Surrogate-model predictions

According to ML-predicted DFT-HSE06, Ti_B-Sn_B in h-boron nitride in P63/mmc has a binding energy of the complex for (Sn_B–Ti_B)⁻ from Sn_B⁻ + Ti_B⁰ (energy released on pairing) of 1 eV.

At the estimated DFT-HSE06 level, As on Hf's site next to W on Hf's site in monoclinic HfO2 in P21/c shows a binding energy of the complex for (As_Hf–W_Hf)⁻ from As_Hf⁻ + W_Hf⁰ (energy released on pairing) of 0.1 eV.

According to ML-predicted DFT-HSE06, Sn on Si's site next to a vacancy of C in 3C-SiC in F-43m has a binding energy of the complex for p-type limit, EF = Ev (energy released on pairing) of 1.22 eV.

According to estimated DFT-HSE06, Ti on Mo's site next to interstitial O in 2H-MoS2 in P63/mmc (remark: shallow levels aren't counted) has an Ec − ε(2-/-) of 0.67 eV.